Estimated by a model fitted to DFT

compound & method & remark & separation work [J/m²] \\
\hline
film of bcc K(111) on tetragonal Si₃Ge(110) [diamond structure (100)] & ML-estimated r²SCAN+rVV10 & this method failed a lab check: work of separation & 1.53 \\
Fddd TiSi2(111) on P42/mnm MgF2(110) & ML-estimated r²SCAN+rVV10 & this method failed a lab check: work of separation & 0.29 \\
film of hexagonal Mg(0001) on orthorhombic Cs₂S₃(010) & ML-estimated r²SCAN+rVV10 & this method failed a lab check: work of separation & 0.32 \\
film of cubic Pd₁₃Te₃(100) on tetragonal PdS(001) & ML-estimated r²SCAN+rVV10 & this method failed a lab check: work of separation & 2.26 \\
film of MAX-phase Ti₂AlN(0001) on cubic ScB₁₂(111) & ML-estimated r²SCAN+rVV10 & - & 8.52 \\
film of body-centered tetragonal In(110) on tetragonal Nb₃Si₂(110) & ML-estimated r²SCAN+rVV10 & - & 2.62 \\
film of fcc Rh(100) on D022 NbGa₃(112) & ML-estimated r²SCAN+rVV10 & - & 4.84 \\
film of hexagonal Hf(0001) on tetragonal MnIr(110) & ML-estimated r²SCAN+rVV10 & - & 4.91 \\
film of fcc Cu(110) on orthorhombic Zn₂SnO₄(100) [spinel (110)] & ML-estimated r²SCAN+rVV10 & this method failed a lab check: work of separation & 1.8 \\
film of fcc Al(111) on α-Pa(110) & ML-estimated r²SCAN+rVV10 & - & 2.66 \\
R-3m MoB2(10-14) on P63/mmc ScTe(10-11) & ML-estimated r²SCAN+rVV10 & - & 2.23 \\
film of orthorhombic ScGe(001) on TiSi₂(010) [Cmcm] & ML-estimated r²SCAN+rVV10 & - & 2.37 \\
film of cubic Fe₄N(100) on hexagonal Zr₅Si₃(101̄0) & ML-estimated r²SCAN+rVV10 & - & 4.33 \\
film of orthorhombic Ca₃SiO(001) on cubic ScPtSb(100) & ML-estimated r²SCAN+rVV10 & - & 1.27 \\
film of cubic MgAu(111) on orthorhombic SrSi₆N₈(010) & ML-estimated r²SCAN+rVV10 & this method failed a lab check: work of separation & 1.57 \\
R-3m LiRhO2(10-14) on I4/mmm Ba3In2O6(001) & ML-estimated r²SCAN+rVV10 & - & 1.16 \\